ordered CdTe0.5Se0.5 in P-4m2, neutral Cd vacancy (VCd), Cd-rich limit / ML-r2SCAN+rVV10 / Δμ_tot: 0.00 μB
Sr2MgPt27Rh6 in P3121 / ML-r²SCAN / spectral reflectance R(λ) at 633 nm: 70.6 %
In6H9NSe3 in Pca21 / ML-HSE06 / estimated minimum direct band gap: 1.80 eV
MgZn6Co3Pd2 in I4/mmm / ML-r²SCAN / plasma frequency along the direction where it is lowest: 3.58 eV
MgB4O6F2 in P-1, calculated at 300 K / ML-r²SCAN / phonon thermal conductivity κph in grains of size 100 nm: 2.77 W/(m·K)
Y2Pd3O9 in C2/m / ML-r²SCAN / tensile modulus: 196 GPa
ordered CdSn0.5Si0.5As2 in I-4, Bi substitutional on Sn (BiSn) / ML-r2SCAN, against HSE06's band edges / depth ΔE of the deepest defect level from the closer of Ec and Ev: 0.305 eV
Cd2VS4 in Fm-3m / ML-r2SCAN+rVV10 / magnitude of the spin polarisation of the Fermi-level density of states: 99.8 %
I41/a BaMoO4(001) with a C2/c Nb2O5(111) overlayer / ML-r2SCAN+rVV10 / interfacial dipole energy: 1.08 eV
KPdUI3 in Cmcm / ML-r2SCAN+rVV10 / V/N: 35.0 Å³/atom
LiSiC2 in P-1 / ML-r²SCAN / estimated minimum direct band gap: 1.55 eV
K2UOBr5 in Immm / ML-r2SCAN+U shifted to the HSE06 gap / direct absorption onset at α = 10 μm⁻¹: 4.40 eV
AgMg2InS4 in I-42m / ML-r2SCAN+rVV10 / estimated ∂Eg/∂(ln V): -2.85 eV
InAs/In0.6875Al0.3125As on In0.25Al0.75As(001) / ML-HSE06 + SOC / estimated Eg(InAs): 0.332 eV
P42/mnm MgF2(110) with a Pmc21 AlGaN2(100) [wurtzite (11-20)] overlayer, coincidence cell 3 / ML-r2SCAN+rVV10 / interfacial dipole energy: -0.30 eV
Bi6MnS10 in R-3m / ML-r2SCAN+rVV10 and PBEsol+U / birefringence magnitude: 0.650
F-43m CdTe(110) with a P2/c InNbO4(010) overlayer / ML-r2SCAN+rVV10 / interfacial dipole energy: 0.13 eV
MnCa2As2 in P-3m1 / ML-r2SCAN + SOC / spin-orbit-induced spin splitting in the valence band: 0.00 meV
Ca2GaTe12Pd9Pt3 in P4/mbm / ML-r²SCAN / plasma frequency along the direction where it is lowest: 1.56 eV
Na2AlO2(OH) in Pnma / ML-r²SCAN / birefringence magnitude: 0.023
Rb3Zn(NO3)I4 in Pnma / ML-r2SCAN+rVV10 shifted to the HSE06 gap / optical anisotropy Δn in the long-wavelength limit: 0.072
TiZr2Ca3 in Immm / ML-r²SCAN / N(EF): 0.86 per eV per atom
Y2Cr2Ge3 in C2/m / ML-r²SCAN / vibrational free energy F_vib at T = 100 K: 26.7 meV/atom
Ba2ZnBr6 in P21/c, calculated at 300 K / ML-r2SCAN+rVV10 / constant-volume volumetric heat capacity ρc_v: 1.27 MJ/(m³ K)